{"compound": "Zr4MoPbC2", "space_group": "P-6m2", "method": "ML-r2SCAN meta-GGA", "ΔEf [eV/atom]": -0.57}
{"compound": "Rb3YAc2Te6", "space_group": "Pm", "method": "ML-HSE06 hybrid DFT", "estimated band gap Eg [eV]": 2.32}